ML-r2SCAN+rVV10 gives amorphous Hf<sub>28.9</sub>La<sub>3</sub>Ta<sub>1.7</sub>O<sub>66.4</sub> (remark: a learned potential made the glass) a mass density ρ<sub>m</sub> of 9.13 g/cm³.
ML-r2SCAN predicts that Ni<sub>3</sub>Cr<sub>5</sub> (P-4m2, tetragonal) has a shear modulus μ of 84 GPa.
ML-r2SCAN predicts that a neutral Sr vacancy defect in Sr<sub>2</sub>Pd<sub>2</sub>Cu<sub>15</sub> (R-3m, rhombohedral) (in the strontium-rich limit) has a formation energy E<sub>f</sub> of 2.87 eV.
ML-r2SCAN+rVV10 gives KCs2Sb (Fm-3m) an E<sub>form</sub> of -0.58 eV per atom.
ML-HSE06 with spin–orbit coupling predicts that the interface of GaSb with In<sub>0.4375</sub>Al<sub>0.4375</sub>Ga<sub>0.125</sub>As grown on In<sub>0.375</sub>Al<sub>0.625</sub>As(001) (remark: this method failed a lab check) has a band offset VBM(GaSb) − VBM(In<sub>0.4375</sub>Al<sub>0.4375</sub>Ga<sub>0.125</sub>As) of 1.18 eV.
ML-HSE06 gives a Sb dopant on a S site in AgP<sub>2</sub>S (Pbca, orthorhombic) (remark: further charges may be stable) a (0/-1) level relative to the valence band maximum of 0.85 eV.
ML-r2SCANh predicts that RbGdW<sub>2</sub>O<sub>8</sub> (C2/c, monoclinic) has an estimated band-gap energy of 4.98 eV.
ML-r2SCAN predicts that Te<sub>4</sub>As<sub>2</sub>RuW<sub>3</sub> (P-3m1, trigonal) has an effective mass of a hole (m*<sub>h</sub>) of 0.90 m_0.
ML-HSE06+D3 predicts that BiSbOS<sub>2</sub> (C2/m, monoclinic) (remark: without LO-TO splitting) has a highest phonon wavenumber at q = 0 (without LO–TO splitting) of 578 cm-1.
ML-r2SCAN+rVV10 with HSE06 band edges gives Fm-3m RbF(100) on I-42d CuInSe2(103) a band offset VBM(RbF) − VBM(CuInSe<sub>2</sub>) of -3.32 eV.
ML-r2SCAN gives Rh and Sb on each other's sites in LaRh3Sb2 (Imma) (charge: 0) an energy required to interchange two atoms on nearby lattice sites of 2.88 eV.
ML-r2SCAN gives CePt2B2 (P-62m) an estimated band-gap energy of 0.00 eV.
ML-r2SCAN gives a dilute Si solute in In (I4/mmm) a solution energy E<sub>sol</sub> (elemental solute reference) of 1.24 eV.
ML-r2SCAN+rVV10 gives Sr<sub>18</sub>Sc<sub>2</sub>H<sub>11</sub>C<sub>13</sub>ClO<sub>14</sub> (P-1, triclinic) an electron effective mass m* of 2.14 m_0.
ML-HSE06 predicts that a Co dopant on a Nb site in CsNbB<sub>2</sub>O<sub>6</sub> (Pmn2<sub>1</sub>, orthorhombic) (remark: further charges may be stable) has a (0/-1) level relative to the valence band maximum of 1.34 eV.
ML-r2SCAN predicts that NaC<sub>4</sub>O<sub>3</sub>N<sub>2</sub>H<sub>4</sub>Br (C2/c, monoclinic) has an ε<sub>s</sub> of 4.54.
ML-r2SCAN+rVV10 gives the (201) surface of Ru4ZnAl2Sn (P4/mmm) a surface formation energy of 2.49 J m-2.
ML-HSE06 with spin–orbit coupling predicts that the interface of Al<sub>x</sub>Ga<sub>1−x</sub>As (x = 0.1875) with In<sub>x</sub>Al<sub>1−x</sub>P (x = 0.875) grown on GaP(001) (remark: this method failed a lab check) has a band offset VBM(Al<sub>0.1875</sub>Ga<sub>0.8125</sub>As) − VBM(In<sub>0.875</sub>Al<sub>0.125</sub>P) of 0.32 eV.
ML-r2SCAN+rVV10 with HSE06 band edges predicts that Fm-3m LiF(100) on I4/mmm Ca4As2S(001) has a band offset VBM(LiF) − VBM(Ca<sub>4</sub>As<sub>2</sub>S) of -6.38 eV.
ML-r2SCAN gives Sr2Se5Ga5 (Pmmm) an E<sub>form</sub> of -0.98 eV per atom.
ML-r2SCAN gives Dy2CoGa6 (Fm-3m) a plasma frequency ω<sub>p</sub> of 3.81 eV.
ML-r2SCAN gives InTa<sub>7</sub>O<sub>19</sub> (P-6c2, hexagonal) an electron effective mass m* of 1.37 m_0.
ML-r2SCAN predicts that amorphous Si–Ta–Y–O–N (27.7 at.% Si, 6.1 at.% Ta, 2.2 at.% Y, 44.2 at.% O and 19.8 at.% N) (remark: a learned potential made the glass) has a per-atom formation energy of -2.28 eV per atom.
an ML model of a dielectric-dependent hybrid with spin–orbit coupling gives the interface of Sr<sub>x</sub>Pb<sub>1−x</sub>TiO<sub>3</sub> (x = 0.5) with Ba<sub>x</sub>Pb<sub>1−x</sub>ZrO<sub>3</sub> (x = 0.5) grown on SrSnO<sub>3</sub>(001) (remark: this method failed a lab check) a band offset VBM(Sr<sub>0.5</sub>Pb<sub>0.5</sub>TiO<sub>3</sub>) − VBM(Ba<sub>0.5</sub>Pb<sub>0.5</sub>ZrO<sub>3</sub>) of 0.30 eV.